Estimated by a model fitted to DFT

ML-HSE06 gives substitutional Mo on the Ga site in the first coordination shell of a single Co interstitial in β-Ga2O3 (remark: shallow levels aren't counted) a (+2/+1) level measured from the valence band maximum of 2.68 eV.
ML-r2SCAN predicts that the 0 state of the interstitial S atom in GaSb (zinc-blende) has a long-range migration barrier of 0.75 eV.
estimated HSE06 predicts that substitutional P on the Si site immediately neighbouring an interstitial Co atom in silicon has a binding energy, neutral complex from neutral partners of 0.24 eV.
surrogate HSE06 predicts that I on O's site next to interstitial H in alpha-quartz SiO2 has a binding energy (positive if they attract) (I_O(+1) + H_i(-1) → I_O–H_i(0)) of 2.45 eV.
ML-estimated HSE06 gives yttrium on the hafnium site beside rhenium substituting for hafnium in HfO2 (Pca21) (remark: shallow levels aren't counted) a ε(0/-1) referenced to the valence band edge of 4.06 eV.
ML-predicted HSE06 predicts that N on O's site next to interstitial Mn in rock-salt MgO has a binding energy (positive if they attract) (Fermi level at mid-gap) of 1.96 eV.
ML-estimated HSE06 gives Be on Zr's site next to C on O's site in monoclinic ZrO2 (P21/c) a neutral binding energy of 6.09 eV.
surrogate HSE06 gives N at an interstitial site and La at a site normally held by Ga on neighbouring sites in wurtzite GaN a binding energy (positive if they attract) (La_Ga(0) + N_i(0) → La_Ga–N_i(0)) of 0.26 eV.
estimated HSE06 predicts that the 1NN complex of substitutional W on the Ti site with the Li interstitial in rutile TiO2 (P42/mnm) (remark: shallow levels aren't counted) has a ε(+1/0) − E_V of 3.29 eV.
ML-predicted r2SCAN predicts that Au in interstitial configuration in charge state +1 in Ge (diamond-cubic) has a migration barrier of 0.29 eV.
ML-estimated HSE06 predicts that Ag on Be's site next to Li on Be's site in wurtzite BeO (remark: shallow levels aren't counted) has a 0/-1 transition level relative to the CBM (downward) of 8.13 eV.
ML-estimated r2SCAN gives Sb on interstitial sites in the +5 charge state in Cu2O (Pn-3m) (cuprite) an activation energy for migration of 1.38 eV.
ML-HSE06 predicts that an O atom occupying a N site beside a Mn_Al substitution in wurtzite AlN (P63mc) (remark: shallow levels aren't counted) has a transition level above valence band (+2/+1) of 0.51 eV.
estimated HSE gives a complex of a rhenium-for-boron substitution and an interstitial vanadium atom in cubic BAs (F-43m) an E_bind for EF at midgap (energy cost of separating the pair) of 0.72 eV.
estimated HSE06 gives a single Cl interstitial as a nearest neighbour of substitutional N on the As site in zinc-blende AlAs a pair binding energy at total charge -1 of 0.67 eV.
surrogate HSE06 gives an yttrium atom occupying a gallium site paired with zirconium replacing a gallium atom in zinc-blende GaAs (F-43m) an energy released by the reaction Y_Ga(0) + Zr_Ga(+1) → Y_Ga–Zr_Ga(+1) of 0.02 eV.